{"formula": "melt-quenched amorphous phosphorus aluminum oxide (Al/(P+Al) = 0.09)", "xc": "ML-r2SCAN with HSE06's shift", "remark": "a learned potential made the glass; this method failed a lab check", "predicted E_g (Tauc) [eV]": 7.4}
{"formula": "CaNbO2N (calcium niobium oxynitride)", "sg": "P-4m2", "xc": "ML-r²SCAN", "effective mass of holes [m0]": 0.8}